Read every value below as a machine-learned estimate of what the stated method would give, not as a calculation or measurement. Some random noise has been added.

We consider Cr at a substitutional site next to Cr at a substitutional site (CrGe–CrGe) in germanium, for which the ML-estimated HSE06 binding energy Eb for neutral pair from neutral constituents (isolated defects minus complex) is 2.3 eV.
In this work, the relaxed work of separation (impurity left on the energetically preferred surface) for the Pd(001)-on-YTaO4(010) (M′-fergusonite structure) interface carrying 6.5 atoms/nm² of S (remark: this method failed a lab check: a work of adhesion's change between two substrates) at the ML-estimated r2SCAN+rVV10 level is about 0.25 J m-2.
Using ML-estimated r2SCAN, we find that the minimum segregation energy (interface minus semiconductor interior, at the most favourable site) for the Ga_Ge substitutional defect at the interface of Ge(001) with an overlayer of Ni3Si (Cu3Au type) (remark: an idealized interface) is -0.48 eV.
With exchange and correlation described by ML-estimated r2SCAN, the segregation energy (minimum dopant energy over interface sites minus its energy within the semiconductor) for the Ni interstitial at the plane of contact between HfZn2 (relaxed from COD 7221109) and Si(001) (remark: an idealized interface) is -2.17 eV.
With ML-estimated r2SCAN+rVV10, the relaxed separation work (lower of the values for leaving the impurity on the film or on the substrate) for the Ga(010)/MgF2(100) (rutile structure) boundary decorated with 9.8 atoms/nm² of P (remark: this method failed a lab check: a work of adhesion's change between two substrates) is about 0.5 J m-2.
Within ML-estimated HSE06, the binding energy E_b for neutral defects (isolated defects minus complex) for the (B_i + Pt_Ge) complex in Ge comes to 2.0 eV.
We consider the complex formed by O at an interstitial site and Co at an interstitial site (Oᵢ–Coᵢ) in zinc-blende Si₀.₅Ge₀.₅ (F4̄3m, #216, ordered alloy), for which the ML-estimated HSE06 E_bind (neutral pair from neutral constituents, positive = bound) is about 0.4 eV.
In the case of the As-O pair (As_S–Oᵢ) in 2H-molybdenum disulfide (P6₃/mmc, no. 194), the E_b (neutral defects, positive means attraction) from ML-estimated HSE06 is 0.6 eV.
Evaluating the separation energy per unit area (after relaxation, impurity kept on the side that minimizes the energy) for Y2O3(110) (bixbyite structure) covered first with N at a coverage of 0.58 ML and then with V(110) (remark: this method failed a lab check: a work of adhesion's change between two substrates) with ML-estimated r2SCAN+rVV10 gives 1.6 J m-2.
The entry for the (Na_i–O_i) defect complex in diamond-cubic Ge records the ML-estimated HSE06 binding energy of the complex (positive = bound) for neutral defects as 0.7 eV.
Going by ML-estimated HSE06, the binding energy (positive if they attract) (between neutral defects) for a sodium-for-germanium substitution complexed with a vanadium interstitial in rutile GeO2 (P42/mnm) should be 7.2 eV.
Our ML-estimated r2SCAN+rVV10 estimate of the relaxed adhesion energy (work per area to split the interface, minimized over which surface keeps the impurity) for an overlayer of Ni(111) on Al2O3(11-20) (corundum structure) with H at a coverage of 0.43 ML at the buried interface (remark: this method failed a lab check: a work of adhesion's change between two substrates) is 0.80 J m-2.
Within the ML-estimated r2SCAN+rVV10 approximation, the interfacial work of separation (both surfaces relaxed, impurity retained by the one that binds it more strongly) for Mo(110) on LaScO3(100) (orthorhombic perovskite structure) with 1/4 ML of S between them (remark: this method failed a lab check: a work of adhesion's change between two substrates) takes the value 1.22 J m-2.
Note on substitutional B sitting between the Zn film and the Si(111) surface (remark: an idealized interface): segregation energy (energy change on moving the dopant from inside the semiconductor to its most stable interface site) with ML-estimated r2SCAN is about -0.3 eV.
ML-estimated HSE06 | Se on O's site next to Zn on Si's site in α-quartz SiO2 (P3221) | binding energy (positive if they attract) (between neutral defects) | 3.00 eV
ML-estimated HSE06 | a hydrogen–zirconium defect pair (H_N–Zr_i) in β-Si3N4 (P6_3/m) | complex binding energy (neutral pair from neutral constituents, energy released on pairing) | 2.5 eV
